Wherever a method is named below, the value is a machine-learned estimate of what it would give, not a calculation or measurement. Some random noise has been added.

Checked the surrogate DFT-HSE06 binding energy (positive if they attract) (between neutral defects) for N substituting for As neighboring P substituting for B in zinc blende BAs and got 2.05 eV.
System: Li on In's site next to interstitial H in zinc-blende InP (F-43m); functional: surrogate DFT-HSE06; binding energy E_b (energy released on pairing) for neutral pair from neutral constituents: about 2.45 eV.
Turning to a defect pair of Pd replacing Al and vanadium in an interstitial position in alpha-Al$_2$O$_3$ (R-3c, No. 167), the surrogate DFT-HSE06 binding energy (positive if they attract) (between neutral defects) amounts to 3.3 eV.
The pair binding energy (> 0 is attractive) for neutral pair from neutral constituents for an interstitial Al atom neighboring substitutional Be on the Ga site (Al_{i}–Be_{Ga}) in zinc-blende GaP, according to surrogate DFT-HSE06, is about 2.5 eV.
With exchange and correlation described by surrogate DFT-HSE06, the association energy (neutral defects, positive means attraction) for a Zn–Mo defect pair (Zn_i–Mo_i) in fluorite CeO2 is 0.6 eV.
[surrogate DFT-HSE06] The binding energy (neutral defects, positive means attraction) for Br on O's site next to Na on Hf's site in HfO2 (Pca21) is about 6.6 eV.
Surrogate DFT-HSE06 | the Pd-Ge pair (Pdᵢ–Ge_W) in tungstenite (WS₂) (P6₃/mmc) | pair binding energy for neutral defects (energy cost of separating the pair) | 1.35 eV
Entry for the Ba_Sc–N_i center in cubic scandia (Ia-3, #206): surrogate DFT-HSE06 complex binding energy for neutral defects (positive if bound) = 1.0 eV.
If you need the association energy (neutral defects, positive means attraction) for Ag on B's site next to interstitial Ru in cubic BAs (F-43m), surrogate DFT-HSE06 gives 2.74 eV.
